At the ML-r2SCAN meta-GGA level, Sc<sub>8</sub>As<sub>4</sub>Ge<sub>3</sub>S (Pmma) shows a bulk modulus B of 89 GPa.
According to ML-r2SCAN+rVV10 with HSE06 band edges, a hexagonal Pd<sub>2</sub>Si(10-10) contact to cubic Li<sub>3</sub>Sb(111) (remark: this method failed a lab check) has an n-type Schottky barrier of 0.8 eV.
According to ML-r2SCAN meta-GGA, Ge in dilute solid solution in Ag (silver) (P6<sub>3</sub>/mmc) has a heat of solution ΔH<sub>sol</sub> from the pure element of 0.4 eV.
According to ML-HSE06 with spin–orbit coupling, an In<sub>0.0625</sub>Al<sub>0.4375</sub>Ga<sub>0.5</sub>N/Al<sub>0.75</sub>Ga<sub>0.25</sub>N heterostructure (substrate: AlN(0001)) (remark: this method failed a lab check) has a CBO (second layer relative to the first layer) of 0.7 eV.